Throughout this document, values are a machine-learned model's estimates of what the named functional would produce, not calculations or measurements. Some random noise has been added.

System: F substituting for O next to one Ru atom in an interstitial position in rutile TiO2; functional: ML-predicted HSE06; binding energy (drop in energy from two distant neutral defects to one neutral pair): -0.26 eV.
The entry for the Ti_i defect in the first coordination shell of the C_F substitutional defect in CaF2 (Fm-3m) records the ML-predicted HSE06 pair binding energy (energy of the isolated neutral defects minus that of the neutral pair) as 6.24 eV.
The ML-predicted HSE06 functional places the binding energy (cost of moving the two defects far apart, all species neutral) for the S interstitial as a nearest neighbour of Cd substituting for Al in α-Al2O3 at 1.5 eV.
For the first-neighbour pair formed by the Cr_i defect and substitutional Te on the Se site in zinc-blende ZnSe, the ML-predicted HSE06 neutral binding energy (referenced to the two isolated neutral defects, positive if pairing is favoured) is 0.59 eV.
ML-predicted HSE06 puts the neutral-state binding energy for θ-Al2O3 containing the La-on-Al substitution and interstitial Ni as nearest neighbours at -0.33 eV.
ML-predicted HSE06 | the H_O substitutional defect and the Nb-on-Ga substitution on neighbouring sites in β-Ga2O3 | pair binding energy (neutral charge states, negative if unbound) | about 0.2 eV
In this work, the binding energy (drop in energy from two distant neutral defects to one neutral pair) for a defect pair in MoS2 (P63/mmc) with Cl substituting for S next to Pd at an interstitial site at the ML-predicted HSE06 level is 0.1 eV.
The pair binding energy (neutral charge states, negative if unbound) for the B interstitial and interstitial Hf side by side in C (Fd-3m), according to ML-predicted HSE06, is about 4.3 eV.
For the Re-on-Cu substitution in the first coordination shell of an extra Au atom between lattice sites in cuprite Cu2O, the ML-predicted HSE06 defect binding energy (pair and separate parts all uncharged, positive means bound) is 2.6 eV.
In this work, the binding energy (separated minus paired, all defects neutral) for a defect pair in monolayer MoSe2 with the Br-on-Se substitution next to substitutional Al on the Mo site at the ML-predicted HSE06 level is 2.04 eV.
The predicted pair stabilization energy (energy saved by combining two neutral defects into a neutral complex) for InGaZnO4 (P2/m) containing Cd on the In sublattice and interstitial Au as nearest neighbours, using ML-predicted HSE06, is 1.46 eV.
Based on ML-predicted HSE06, the neutral-pair binding energy for Si on the O sublattice immediately neighbouring a single Fe atom replacing Ge in GeO2 (P42/mnm) is estimated at about 1.1 eV.
The ML-predicted HSE06 value of the binding energy (neutral pair relative to its separate neutral parts, positive if bound) for interstitial Pd paired with the As_Be substitutional defect at nearest-neighbour distance in wurtzite BeO is 2.83 eV.
Within the ML-predicted HSE06 approximation, the defect-pair binding energy for zinc-blende GaAs with one Pd atom in an interstitial position sitting right next to an extra Co atom between lattice sites (remark: all defects neutral) takes the value 0.9 eV.
The ML-predicted HSE06 functional places the binding energy (drop in energy from two distant neutral defects to one neutral pair) for the first-neighbour pair formed by Cr occupying one Ti site and a single Ti vacancy in tetragonal SrTiO3 at 1.7 eV.
Evaluating the binding energy (cost of moving the two defects far apart, all species neutral) for Si occupying one Se site directly beside an adsorbed Fe atom in monolayer WSe2 with ML-predicted HSE06 gives about 2.4 eV.
If ML-predicted HSE06 is used for α-Al2O3 with a single Ba atom replacing Al sitting right next to a single F interstitial, the resulting defect-pair binding energy (all species neutral, positive for attraction) is 0.7 eV.
